Estimates, from a fitted model

For each compound: ML-estimated thermal conductivity k [W/(m K)]; ML-estimated bulk modulus [GPa]; ML-estimated Youngs modulus [GPa]
S$_{10}$Tb$_3$TiZn$_3$ | 1.1 67 80
Fe$_2$Li$_3$Se$_4$ | 3.0 32.5 38
ZnO$_{0.97}$S$_{0.03}$ | 22 138 120
Rb4SnI6 | 0.37 9.7 13
S$_3$Zn | 2.2 29.8 47
Nb$_2$O$_{15}$Pb$_2$S$_4$ | 1.5 42.9 66
OPrS$_2$Sb | 1.7 60 74
Ag$_5$KTe$_3$ | 0.21 36.1 30
MgSb$_2$Si | 10 51 57
O$_7$Te$_2$W | 1.8 42.9 71
AlGe$_2$HS$_6$ | 1.8 21.2 38
CdCe$_3$Na$_3$O$_7$ | 1.9 92 120
Rb3Sb2Cl9 | 0.50 14.7 19
F$_{16}$Pb$_4$Rb$_3$V | 0.69 30.7 33
Hf$_2$Se | 10 125 170
Pbcm CeCuP$_2$ | 4.5 97 130